the PtS₂(0001) (P3̄m1)/AlGa₃N₄(010) (Cm) [wurtzite (11-20)] heterointerface was studied in ML-r²SCAN+rVV10 with HSE06 band edges, where its valence band lineup (film measured from the substrate) equals 0.55 eV.
Within ML-r²SCAN+rVV10 with HSE06 band edges, the WSe₂(0001) (P6₃/mmc)/SrMg₂As₂(101̄1) (P3̄m1) heterointerface is found to have a valence band lineup (film measured from the substrate) of -0.90 eV.
Within ML-DFT-r2SCAN, Ir₂₂Se₁₃O₁₃ in #123 is found to have a G of 62 GPa.
Within ML-DFT-r2SCAN, Y₉Sc₃Al₄Ni₄O₂₈ in #173 is found to have an estimated band gap E_g of 2.44 eV.